K₂Nd₂Pd₃O₁₀ has an ML-estimated band-gap energy of approximately 1.6 eV.

Te₄InSb₂Br has an ML-estimated band-gap energy of approximately 0.59 eV.

Cl₀.₇Hg₃I₁.₃S₂ [Imma] has an ML-estimated band-gap energy of approximately 2.5 eV.

Na₀.₆K₀.₄B₃H₄O₇ has an ML-estimated band-gap energy of approximately 6.5 eV.